Surrogate-model predictions

MgO in Fm3̄m, #225, complex formed by the copper interstitial and the nickel interstitial (Cuᵢ–Niᵢ) by estimated HSE06 (remark: shallow levels aren't counted) -> (2+/1+) CTL below the CBM 2.98 eV
wurtzite GaN in P6₃mc, #186, complex formed by a cadmium atom occupying a gallium lattice site and a tellurium atom occupying a nitrogen lattice site (CdGa–TeN) by ML-HSE06 (remark: shallow levels aren't counted) -> (2+/1+) CTL below the CBM 2.88 eV
hexagonal La₂O₃ in P3̄m1, #164, complex formed by a magnesium atom occupying a lanthanum lattice site and a lanthanum vacancy (MgLa–VLa) by ML-predicted HSE06 (remark: shallow levels aren't counted) -> (1−/2−) CTL below the CBM 4.1 eV
2H-MoS2 in P63/mmc, Na on Mo's site next to Se on S's site by ML-predicted HSE06 (remark: shallow levels aren't counted) -> (1−/2−) CTL below the CBM 0.68 eV